Estimates, from a fitted model

Columns: ML-estimated thermal conductivity κ [W/mK]; ML-estimated bulk modulus [GPa]
Zr0.6Y0.4O1.926: 2.57 165
NbO7Sm3: 0.97 131
Br7K3Os: 0.63 13.0
As2I13Tm: 0.52 10.1
CaCl5Na3: 1.93 24.0
CdIr2Se4: 3.99 102
BeAs2Sn: 11.1 70
NaInSeO [P4/nmm]: 2.56 48.6
KY0.79Gd0.21F4: 2.90 59
Fe6MgSn6: 5.4 109
GaSe0.8O0.2 [P-6m2]: 7.9 36.2
Sm0.97Gd0.03: 7.0 37.4
ClZn: 2.77 18.0
IF3 [P-1]: 1.16 13.7
Be0.05Cd0.95S [F-43m]: 6.3 63
As2Cd2S6: 1.14 33.1
Mn4N6O19 [P3]: 2.14 33.8
BaGd2O4: 1.76 106
Pt0.12Se1.88W: 5.5 65
ZnGa1.982Fe0.018O4: 9.5 200
La2Mo: 3.95 45.5
Se3Sr [P-421m]: 1.18 37.4
As0.19Bi0.81: 5.7 36.8
Zn2CdSe3: 3.35 60
PrYO3: 2.38 149
AlCuNaO3: 4.34 82
Pb0.9Sn0.1S: 1.09 50
Ca4Fe3HoO10: 3.74 141
Ca3Ge14Sn8: 15.6 59
Mg0.2Zn0.8Se: 4.39 61
Al2Ca3Cd6InP9: 1.76 61
Co0.75Zn0.25PSe3: 4.30 33.7